Estimates, from a fitted model

Each compound, then its ML-estimated shear modulus [GPa]
HoCr3Nd4O12 | 95
Ti2P2O | 45.2
LiMgB | 38.6
Pm2Se3 | 34.1
V3Zn3C | 92
Ti2TeC | 84
AsBiS | 23.6
Cd3Sn2 | 15.7